Estimates, from a fitted model

Columns: ML-estimated elastic constant C11 [gigapascals]; ML-estimated formation enthalpy [eV/atom]
Mo8P7 | 361 -0.66
RbTl4HgI6Br | 25.6 -0.76
Ti2MgRh | 179 -0.40
Tl1.6Rb0.4O | 57 -0.8
CrNa5O28Sc15 | 229 -3.4
Ti1.02S1.5Se0.5 | 132 -1.4
LiBr0.92F0.08 | 42.5 -1.9
SmFe4Ge12 | 206 -0.19